Rough figures, taken from calculations and perturbed at random

Compound & System & Theory & Remark & Result \\
\hline
zinc-blende boron arsenide & interstitial Cl diffusion, q=-1 & approximate r2SCAN & - & migration barrier (in all three dimensions) 1.39 eV \\
ZnTe (zinc telluride) & interstitial Ni diffusion, q=0 & approximate r2SCAN & - & migration barrier (in all three dimensions) 0.07 eV \\
hexagonal boron nitride & interstitial Zn diffusion, q=0 & approximate HSE06 & - & migration barrier (within the (0 0 1) plane) 0.62 eV \\
bixbyite indium(III) oxide & vacancy-assisted diffusion of substitutional Ga on In sites, q=-3 & approximate HSE06 & - & migration barrier (in all three dimensions) 2.48 eV \\
3C-silicon carbide & interstitial vanadium diffusion, q=+2, unpaired electrons: 3 & approximate HSE06 & If the spin changes on the way, to 1 unpaired electrons, the barrier in r2SCAN could be as low as 2.49 eV; If the spin changes on the way, to 1 unpaired electrons, the barrier in HSE06 could be as low as 2.58 eV & migration barrier (in all three dimensions) 2.85 eV \\
bixbyite yttria & interstitial Au diffusion, q=-1 & approximate r2SCAN & - & migration barrier (in all three dimensions) 1.46 eV \\
zinc-blende ZnS & interstitial Ta diffusion, q=+4, unpaired electrons: 1 & approximate r2SCAN & In r2SCAN a form with the displaced host atom further from the guest, or the host further rearranged, lies up to 0.2 eV below the lowest compact form & migration barrier (in all three dimensions) 1.19 eV \\
tetragonal STO & interstitial Ru diffusion, q=+1, unpaired electrons: 1 & approximate HSE06 & The search reached its limit of time before it had tried every likely hop, so a lower path is likelier than usual; The lowest form's or the saddle's largest moves, in the smaller cell and then in HSE06, add up to over 0.8 Å, so HSE06's value is less sure & migration barrier (in all three dimensions) 2.34 eV \\